crystal; functional; remark; total dielectric constant (electronic + ionic)
non-crystalline S0.85Te0.13As0.02; ML-r²SCAN; a learned potential made the glass; 7.44
non-crystalline Zn0.81W0.12Sn0.07O1.31; ML-r²SCAN; a learned potential made the glass; 14.6
non-crystalline Sb0.39Se0.39Ge0.22; ML-r²SCAN; a learned potential made the glass; 27.5
non-crystalline silicon phosphorus boron oxynitride (P/(Si+P+B) = 0.06, B/(Si+P+B) = 0.03, N/(N+O) = 0.77); ML-r²SCAN; a learned potential made the glass; 7.5
non-crystalline Ge0.45As0.31Te0.24; ML-r²SCAN; a learned potential made the glass; 25.2
non-crystalline barium hafnium aluminum oxynitride (Hf/(Ba+Hf+Al) = 0.42, Al/(Ba+Hf+Al) = 0.07, N/(N+O) = 0.15); ML-r²SCAN; a learned potential made the glass; 15.3
non-crystalline phosphorus calcium oxynitride (Ca/(P+Ca) = 0.41, N/(N+O) = 0.18); ML-r²SCAN; a learned potential made the glass; 8.5
non-crystalline Sn0.43Ga0.4In0.17Ox; ML-r²SCAN; a learned potential made the glass; 13.9
non-crystalline Te0.59Si0.26Se0.15; ML-r²SCAN; a learned potential made the glass; 11.4
amorphous Al66B34 oxynitride with 50% N; ML-r²SCAN; a learned potential made the glass; 8.2
non-crystalline La0.49Hf0.23Y0.15Zr0.13O1.68; ML-r²SCAN; a learned potential made the glass; 23.2
non-crystalline silicon calcium aluminum oxynitride (Ca/(Si+Ca+Al) = 0.15, Al/(Si+Ca+Al) = 0.09, N/(N+O) = 0.23); ML-r²SCAN; a learned potential made the glass; 6.70